Note: every value here is a machine-learned estimate of the named method's result; none was calculated or measured. Some random noise has been added.

With the surrogate HSE06 functional, the binding energy (positive if they attract) (between neutral defects) for the Cᵢ–V_P complex in zinc blende GaP (F4̄3m, no. 216) works out to 4.93 eV.
Modelling a defect pair of P substituting for Si and Zn substituting for Si (P_Si–Zn_Si) in β-silicon nitride (P6_3/m) with surrogate HSE06, one finds that the binding energy (positive if they attract) (between neutral defects) is 5.10 eV.
The surrogate HSE06 prediction for the Eb (positive means attraction) for neutral defects of interstitial Hf next to interstitial Mn in h-BN (P63/mmc) is about 1.9 eV.
With exchange and correlation described by surrogate HSE06, the binding energy (positive if they attract) (between neutral defects) for As at the Si position neighboring F at an interstitial site in zinc blende carborundum is about 2.36 eV.
Surrogate HSE06 puts the binding energy (positive if they attract) (between neutral defects) for a P_O-Co_i pair in ordered Hf0.5Zr0.5O2 (Pc, monoclinic, an ordered alloy) at 4.1 eV.
For interstitial Cl next to interstitial Ni in α-Al2O3 (R-3c), surrogate HSE06 gives the binding energy of the complex for neutral defects (positive means attraction) as 5.5 eV.
Q: What is the surrogate HSE06 association energy for neutral pair from neutral constituents (energy cost of separating the pair) for phosphorus substituting for aluminum paired with sodium in an interstitial position in AlN (aluminum nitride)? A: 0.8 eV.
If you need the association energy for neutral pair from neutral constituents (positive if bound) for Al on Sr's site next to Cl on O's site in tetragonal SrTiO3 (I4/mcm), surrogate HSE06 gives 1.67 eV.
In surrogate HSE06, the binding energy E_b (positive if bound) for neutral defects associated with the Na_Zr-Mo_Zr associate in monoclinic zirconium oxide (P2₁/c) is about 2.6 eV.
Using surrogate HSE06, we find that the binding energy (positive if they attract) (between neutral defects) for a pair made of tungsten at the lanthanum position and interstitial ruthenium in hexagonal La2O3 (P-3m1, no. 164) is 2.0 eV.
When a H interstitial defect adjacent to a substitutional Mn impurity at the Cu site (H<sub>i</sub>–Mn<sub>Cu</sub>) in Cu<sub>2</sub>O (Pn-3m, no. 224) is treated with surrogate HSE06, the pairing energy for neutral defects (> 0 is attractive) is 2.14 eV.
The binding energy of the complex for neutral defects (> 0 is attractive) for the (Hf(B)–Sn(B)) defect complex in boron nitride (F4̄3m), according to surrogate HSE06, is -0.1 eV.
We consider Si on Zr's site next to interstitial vanadium in monoclinic ZrO2 (P21/c), for which the surrogate HSE06 binding energy (energy cost of separating the pair) for neutral defects is 2.2 eV.
With surrogate HSE06, the binding energy (positive if they attract) (between neutral defects) for a vacancy of O next to interstitial Ti in Cu2O (Pn-3m) is about 0.86 eV.
In surrogate HSE06, the binding energy (positive if they attract) (between neutral defects) associated with a defect pair of interstitial Sc and a C-on-O substitution in monoclinic Ga2O3 is 3.2 eV.
Modelling a vacancy of La next to interstitial Li in rhombohedral LaAlO3 (R-3c) with surrogate HSE06, one finds that the binding energy (positive if they attract) (between neutral defects) is 6.4 eV.
Surrogate HSE06 binding energy (positive if they attract) (between neutral defects) for B on Ga's site next to interstitial Sc in zinc-blende GaP (F-43m): 0.8 eV.
